Estimates for ideal, clean interfaces

[ML-predicted r2SCAN+rVV10] orthorhombic Sr2Nb2O7 (010)/perovskite LaRhO3 (001): separation work = 1.19 J/m²
[ML-predicted r2SCAN+rVV10] Pm-3m Ti3AlN(111) on Fd-3m C(111) (remark: this method failed a lab check: work of separation): separation work = 6.21 J/m²
[ML-predicted r2SCAN+rVV10] orthorhombic Ir2Si (001)/orthorhombic GeAsSe (001) (remark: this method failed a lab check: work of separation): separation work = 1.02 J/m²
[ML-predicted r2SCAN+rVV10] cubic Mo3Ge (110)/α-V2C (010): separation work = 5.48 J/m²
[ML-predicted r2SCAN+rVV10] Fd-3m ZrMo2(111) on P6/mmm ThNi2(0001): separation work = 4.78 J/m²
[ML-predicted r2SCAN+rVV10] Rh (001)/InTaO4 (−111) interface (remark: this method failed a lab check: a work of adhesion's change between two substrates): ideal work of separation (W_sep) = 1.64 J/m²
[ML-predicted r2SCAN+rVV10] α-Cr2O3 (01-12)/orthorhombic Ca2Ga2O5 (010): separation work = 1.8 J/m²
[ML-predicted r2SCAN+rVV10] monoclinic HgCdO2 (11-1)/monoclinic HfO2 (10-1): separation work = 1.4 J/m²
[ML-predicted r2SCAN+rVV10] orthorhombic BaAg2 (011)/A15 Cr3Si (110): separation work = 2.24 J/m²
[ML-predicted r2SCAN+rVV10] orthorhombic ScSi (010)/monoclinic TaSe3 (10-2): separation work = 1.64 J/m²
[ML-predicted r2SCAN+rVV10] Cu(001) on CdF2(110) (fluorite structure) (remark: this method failed a lab check: a work of adhesion's change between two substrates): ideal work of separation (W_sep) = 1.09 J/m²
[ML-predicted r2SCAN+rVV10] orthorhombic BaTiO3 (010)/triclinic Ca2V2O7 (001): separation work = 1.05 J/m²
[ML-predicted r2SCAN+rVV10] tetragonal PdS (001)/γ-AgI (100): separation work = 0.6 J/m²
[ML-predicted r2SCAN+rVV10] antifluorite Be2C (111)/trigonal MgBe2N2 (0001): separation work = 3.3 J/m²
[ML-predicted r2SCAN+rVV10] orthorhombic Ti3B4 (001)/monoclinic ScTaO4 (010) (remark: this method failed a lab check: work of separation): separation work = 1.72 J/m²
[ML-predicted r2SCAN+rVV10] pyrite-type PdAs2 (110)/tetragonal InGaAs2 (112) [zincblende (110)] (remark: this method failed a lab check: work of separation): separation work = 1.29 J/m²
[ML-predicted r2SCAN+rVV10] Mg (0001)/Sr-terminated SrZrO3 (101) interface (remark: this method failed a lab check: a work of adhesion's change between two substrates): ideal work of separation (W_sep) = 0.72 J/m²
[ML-predicted r2SCAN+rVV10] antifluorite Rh2P (100)/cubic ScAl3 (100): separation work = 6.17 J/m²
[ML-predicted r2SCAN+rVV10] hexagonal Ta3AlC2 (0001)/cubic CdTe (100) (remark: this method failed a lab check: work of separation): separation work = 2.09 J/m²
[ML-predicted r2SCAN+rVV10] scheelite-type CaZnF4 (112)/tetragonal ZrO2 (101): separation work = 1.8 J/m²
[ML-predicted r2SCAN+rVV10] tetragonal Ta3B2 (110)/cubic Nb3Pt (110): separation work = 5.38 J/m²
[ML-predicted r2SCAN+rVV10] cubic FeNi3 (111)/hexagonal ZrB2 (0001): separation work = 5.04 J/m²
[ML-predicted r2SCAN+rVV10] α-V3S (110)/rhombohedral AgInO2 (01-12) (remark: this method failed a lab check: work of separation): separation work = 2.12 J/m²
[ML-predicted r2SCAN+rVV10] Pm-3m HoRh(100) on I4/mcm CuAl2(101): separation work = 4.14 J/m²
[ML-predicted r2SCAN+rVV10] hexagonal LaCu2 (0001)/hexagonal ZnO (0001)A (remark: this method failed a lab check: work of separation): separation work = 3.36 J/m²
[ML-predicted r2SCAN+rVV10] P6/mmm LaZn5(10-10) on I4/mcm TiSb2(101): separation work = 2.1 J/m²
[ML-predicted r2SCAN+rVV10] cubic Si (110)/rhombohedral NaHoS2 (10-14): separation work = 0.89 J/m²
[ML-predicted r2SCAN+rVV10] rock-salt ErAs (100)/hexagonal MoN (10-10): separation work = 2.1 J/m²
[ML-predicted r2SCAN+rVV10] Im-3m K(110) on R-3m Sr3V2O8(01-15) (remark: this method failed a lab check: work of separation): separation work = 0.61 J/m²
[ML-predicted r2SCAN+rVV10] tetragonal BaNb4O6 (001)/bcc Li (110): separation work = 1.78 J/m²
[ML-predicted r2SCAN+rVV10] B2 YAg (110)/cubic NiMnSb (110): separation work = 2.36 J/m²
[ML-predicted r2SCAN+rVV10] hexagonal Dy (10-11)/hexagonal CrSb (10-10): separation work = 2.46 J/m²